crystal, space group, case, theory, remark, result
R-3m KSmS2(0001) on Cmcm InI(010), -, -, ML-r²SCAN+rVV10 with HSE06 band edges, 4f levels left out, valence offset (film less substrate) -0.18 eV
La4Ba2Se4O11Cl4, "P-1, #2", -, ML-DFT-HSE06, -, predicted band gap 4.29 eV
"β-Ga1.75Al0.25O3/β-Ga2O3 interface, (001) orientation, at the in-plane lattice constant of β-Al1.25Ga0.75O3", -, -, an ML model of a dielectric-dependent hybrid + spin-orbit coupling, this method failed a lab check, hole barrier from the first layer into the second -0.01 eV
Mo3Os contact on GaN (000-1), -, -, ML-r²SCAN with HSE06 band edges, this method failed a lab check, electron barrier 1.03 eV
Ba2Rb4Cs2O5, "C2/m, #12", -, ML-DFT-r2SCAN, -, mean electron mass 0.48 m_e
monolayer InSe on Td-MoTe2, -, -, ML-r²SCAN+rVV10 with HSE06 band edges, this method failed a lab check, electron barrier 0.73 eV
"β-Al0.25In0.25Ga1.5O3/β-Ga1.5Al0.5O3 interface, (001) orientation, at the in-plane lattice constant of β-Al0.75Ga1.25O3", -, -, an ML model of a dielectric-dependent hybrid + spin-orbit coupling, this method failed a lab check, hole barrier from the first layer into the second 0.04 eV
GaNb/SiO2 interface, -, -, ML-DFT-r2SCAN, a learned potential made the glass, unrelaxed work of separation 0.35 J/m²
Ge4SeS3, "P-1, #2", point defect Al_Ge, ML-r²SCAN+rVV10 with HSE06 band edges, further charges may be stable, transition level above valence band (0/-1) 0.89 eV
"Hg0.125Mg0.875S0.9375Se0.0625/Al0.75Ga0.25As0.625P0.375 interface, (001) orientation, at the in-plane lattice constant of GaAs", -, -, ML-HSE06 + spin-orbit coupling, this method failed a lab check, electron barrier from the first layer into the second 0.20 eV
MnSb2S4, Pnma, -, ML-r²SCAN and PBEsol+U, -, electronic permittivity 11.1
Ag3PbP7, P21/m, "neutral Pb vacancy, Pb-rich", ML-DFT-r2SCAN, -, defect formation energy 2.14 eV